| formula | method | remark | result |
|---|---|---|---|
| glassy (GeO2)0.817(Al2O3)0.136(Sc2O3)0.047 | ML-hybrid DFT (HSE06) | a learned potential made the glass | estimated energy gap including band tails 4.76 eV |
| glassy Ge18Se71S11 | ML-r2SCAN+D3 | a learned potential made the glass | estimated bandgap energy with band tails omitted 1.81 eV |
| glassy Al0.57Si0.26Ta0.09Sr0.08O0.893N0.525 | ML-hybrid DFT (HSE06) | a learned potential made the glass | estimated energy gap including band tails 3.95 eV |
| glassy As36Sb8Te43Se13 | ML-hybrid DFT (HSE06) | a learned potential made the glass | estimated bandgap energy with band tails omitted 1.44 eV |
| glassy Ge32Sb9Te59 | ML-hybrid DFT (HSE06) | a learned potential made the glass | estimated bandgap energy with band tails omitted 1.19 eV |
| glassy Ge9As26Te18Se47 | ML-hybrid DFT (HSE06) | a learned potential made the glass | estimated bandgap energy with band tails omitted 1.95 eV |
| amorphous As18Si13Te69 | ML-r2SCAN+D3 | a learned potential made the glass | estimated bandgap energy with band tails omitted 1.07 eV |
| glassy (SiO2)0.655(Ta2O5)0.17(SrO)0.175 | ML-DFT (r2SCAN) | a learned potential made the glass | estimated energy gap including band tails 3.97 eV |
| glassy Ge28Si8Te41Se23 | ML-hybrid DFT (HSE06) | a learned potential made the glass | estimated bandgap energy with band tails omitted 1.54 eV |
| glassy (SiO2)0.63(La2O3)0.24(Y2O3)0.13 | ML-DFT (r2SCAN) | a learned potential made the glass | estimated energy gap including band tails 4.54 eV |
| glassy Ge8Te92 | ML-r2SCAN+D3 | a learned potential made the glass | estimated bandgap energy with band tails omitted 0.86 eV |
| glassy Al0.71Si0.29O0.857N0.525 | ML-DFT (r2SCAN) | a learned potential made the glass | estimated energy gap including band tails 3.22 eV |
| glassy Ga18As13Te50O19 | ML-r2SCAN+D3 | a learned potential made the glass | estimated bandgap energy with band tails omitted 1.25 eV |
| glassy (SiO2)0.897(MgO)0.072(Y2O3)0.031 | ML-hybrid DFT (HSE06) | a learned potential made the glass | estimated energy gap including band tails 5.96 eV |
| glassy (SiO2)0.548(MgO)0.262(La2O3)0.119(Y2O3)0.071 | ML-hybrid DFT (HSE06) | a learned potential made the glass | estimated energy gap including band tails 5.66 eV |
| glassy (SiO2)0.74(TiO2)0.26 | ML-hybrid DFT (HSE06) | a learned potential made the glass | estimated energy gap including band tails 4.95 eV |
| amorphous Al79Si21 oxide | ML-DFT (r2SCAN) | a learned potential made the glass | estimated energy gap including band tails 4.29 eV |
| glassy (Al2O3)0.429(SiO2)0.571 | ML-hybrid DFT (HSE06) | a learned potential made the glass | estimated energy gap including band tails 5.60 eV |
| glassy Mg0.42Si0.29Y0.17Ti0.12O1.069N0.284 | ML-DFT (r2SCAN) | a learned potential made the glass | estimated energy gap including band tails 2.76 eV |
| amorphous Sb75Ta16Al9 oxynitride with 34% N | ML-DFT (r2SCAN) | a learned potential made the glass | estimated energy gap including band tails 2.11 eV |
| glassy As18Sb14Se46S22 | ML-r2SCAN+D3 | a learned potential made the glass | estimated bandgap energy with band tails omitted 1.60 eV |
| glassy Al34Ge27Te12Se27 | ML-hybrid DFT (HSE06) | a learned potential made the glass | estimated bandgap energy with band tails omitted 2.09 eV |
| glassy Si0.44Ta0.35Y0.21O1.284N0.524 | ML-hybrid DFT (HSE06) | a learned potential made the glass | estimated energy gap including band tails 3.72 eV |
| amorphous Ge88Mg6Ti6 oxynitride with 39% N | ML-hybrid DFT (HSE06) | a learned potential made the glass | estimated energy gap including band tails 3.27 eV |
| amorphous Al52Se30Ta13Ti5 oxide | ML-hybrid DFT (HSE06) | a learned potential made the glass | estimated energy gap including band tails 4.53 eV |
| glassy Ge36Si15Se31S18 | ML-r2SCAN+D3 | a learned potential made the glass | estimated bandgap energy with band tails omitted 1.59 eV |
| glassy Ge6Sb4Se90 | ML-hybrid DFT (HSE06) | a learned potential made the glass | estimated bandgap energy with band tails omitted 2.12 eV |
| amorphous Si66Ti28La6 oxynitride with 11% N | ML-hybrid DFT (HSE06) | a learned potential made the glass | estimated energy gap including band tails 3.69 eV |
| glassy Ga18Ge27Te17Se38 | ML-hybrid DFT (HSE06) | a learned potential made the glass | estimated bandgap energy with band tails omitted 1.85 eV |
| amorphous Ta39Si30La22Y9 oxide | ML-hybrid DFT (HSE06) | a learned potential made the glass | estimated energy gap including band tails 5.17 eV |
| glassy Ga8As34Te17Se41 | ML-hybrid DFT (HSE06) | a learned potential made the glass | estimated bandgap energy with band tails omitted 1.79 eV |
| glassy Ga7Ge9Si56Se28 | ML-r2SCAN+D3 | a learned potential made the glass | estimated bandgap energy with band tails omitted 1.64 eV |